Task: estimate the ML-DFT-r2SCAN result for the a-HfO2/CuMg interface (remark: a learned potential made the glass).
Answer: W_sep (unrelaxed) 2.00 J m-2

Q: What does ML-DFT-r2SCAN give for the a-HfO2/crystalline Ta3HfN4 interface, with 2 interfacial O atoms per nm² (remark: a learned potential made the glass)?
A: The W_sep (unrelaxed) is 2.30 J m-2.

Q: What does ML-DFT-r2SCAN give for the a-HfO2/crystalline IrRu interface (remark: a learned potential made the glass)?
A: The W_sep (unrelaxed) is 1.53 J m-2.

Q: What does ML-DFT-r2SCAN give for the a-HfO2/crystalline Zr3ScN4 interface (remark: a learned potential made the glass)?
A: The W_sep (unrelaxed) is 2.16 J m-2.

Q: What does ML-DFT-r2SCAN give for Cr3Ca on amorphous Al2O3 (remark: a learned potential made the glass)?
A: The W_sep (unrelaxed) is 2.43 J m-2.

Task: estimate the ML-DFT-r2SCAN result for the a-ZrO2/largely disordered Sb3Cu interface, with 7 interfacial O atoms per nm² (remark: a learned potential made the glass).
Answer: W_sep (unrelaxed) 2.48 J m-2

Task: estimate the ML-DFT-r2SCAN result for crystalline SnIr on amorphous HfO2 (remark: a learned potential made the glass).
Answer: W_sep (unrelaxed) 0.80 J m-2

Task: estimate the ML-DFT-r2SCAN result for the a-HfO2/crystalline Mo3Ru interface (remark: a learned potential made the glass).
Answer: W_sep (unrelaxed) 2.66 J m-2

Q: What does ML-DFT-r2SCAN give for the a-Al2O3/MoNi interface, with 7 interfacial O atoms per nm² (remark: a learned potential made the glass)?
A: The W_sep (unrelaxed) is 1.87 J m-2.

Task: estimate the ML-DFT-r2SCAN result for the a-ZrO2/Fe3Ir interface (remark: a learned potential made the glass).
Answer: W_sep (unrelaxed) 2.34 J m-2

Q: What does ML-DFT-r2SCAN give for the a-HfO2/AuPt interface, with 2 interfacial O atoms per nm² (remark: a learned potential made the glass)?
A: The W_sep (unrelaxed) is 1.95 J m-2.

Task: estimate the ML-DFT-r2SCAN result for the a-ZrO2/Tl3Pt interface (remark: a learned potential made the glass).
Answer: W_sep (unrelaxed) 0.30 J m-2

Task: estimate the ML-DFT-r2SCAN result for W3Ag on amorphous Al2O3 (remark: a learned potential made the glass).
Answer: W_sep (unrelaxed) 1.25 J m-2

Q: What does ML-DFT-r2SCAN give for the a-Al2O3/MoY interface (remark: a learned potential made the glass)?
A: The W_sep (unrelaxed) is 3.23 J m-2.

Task: estimate the ML-DFT-r2SCAN result for the a-HfO2/crystalline WHfN2 interface (remark: a learned potential made the glass).
Answer: W_sep (unrelaxed) 1.47 J m-2

Task: estimate the ML-DFT-r2SCAN result for the a-HfSiO4/crystalline Ti3MoN4 interface, with 2 interfacial O atoms per nm² (remark: a learned potential made the glass).
Answer: W_sep (unrelaxed) 2.08 J m-2

Task: estimate the ML-DFT-r2SCAN result for the a-Al2O3/largely disordered ScTa interface (remark: a learned potential made the glass).
Answer: W_sep (unrelaxed) 4.54 J m-2

Q: What does ML-DFT-r2SCAN give for the a-SiO2/Tc3Ru interface (remark: a learned potential made the glass)?
A: The W_sep (unrelaxed) is 1.25 J m-2.

Task: estimate the ML-DFT-r2SCAN result for the a-Al2O3/crystalline VWN2 interface (remark: a learned potential made the glass).
Answer: W_sep (unrelaxed) 1.59 J m-2

Q: What does ML-DFT-r2SCAN give for the a-ZrO2/largely disordered Sc3Pt interface (remark: a learned potential made the glass)?
A: The W_sep (unrelaxed) is 4.88 J m-2.

Task: estimate the ML-DFT-r2SCAN result for the a-HfSiO4/crystalline Mo3AlC4 interface (remark: a learned potential made the glass).
Answer: W_sep (unrelaxed) 1.15 J m-2

Task: estimate the ML-DFT-r2SCAN result for the a-HfO2/largely disordered CaMo interface, with 7 interfacial O atoms per nm² (remark: a learned potential made the glass).
Answer: W_sep (unrelaxed) 3.11 J m-2

Task: estimate the ML-DFT-r2SCAN result for RuW on amorphous ZrO2 with 2 O/nm² between them (remark: a learned potential made the glass).
Answer: W_sep (unrelaxed) 3.00 J m-2

Task: estimate the ML-DFT-r2SCAN result for the a-Al2O3/Os3Cr interface (remark: a learned potential made the glass).
Answer: W_sep (unrelaxed) 1.93 J m-2

Task: estimate the ML-DFT-r2SCAN result for the a-ZrO2/crystalline Lu interface, with 7 interfacial O atoms per nm² (remark: a learned potential made the glass).
Answer: W_sep (unrelaxed) 4.98 J m-2

Q: What does ML-DFT-r2SCAN give for the a-ZrO2/crystalline CrTi interface (remark: a learned potential made the glass)?
A: The W_sep (unrelaxed) is 4.48 J m-2.

Q: What does ML-DFT-r2SCAN give for the a-HfO2/largely disordered Re3Lu interface, with 2 interfacial O atoms per nm² (remark: a learned potential made the glass)?
A: The W_sep (unrelaxed) is 4.06 J m-2.

Task: estimate the ML-DFT-r2SCAN result for the a-HfO2/ReCo interface (remark: a learned potential made the glass).
Answer: W_sep (unrelaxed) 2.52 J m-2

Task: estimate the ML-DFT-r2SCAN result for the a-SiO2/BePt interface (remark: a learned potential made the glass).
Answer: W_sep (unrelaxed) 1.20 J m-2

Q: What does ML-DFT-r2SCAN give for the a-Al2O3/PdCa interface (remark: a learned potential made the glass)?
A: The W_sep (unrelaxed) is 2.06 J m-2.

Q: What does ML-DFT-r2SCAN give for the a-Al2O3/Sc3Co interface, with 4.5 interfacial O atoms per nm² (remark: a learned potential made the glass)?
A: The W_sep (unrelaxed) is 3.24 J m-2.

Task: estimate the ML-DFT-r2SCAN result for the a-ZrO2/Ni3Mn interface (remark: a learned potential made the glass).
Answer: W_sep (unrelaxed) 1.88 J m-2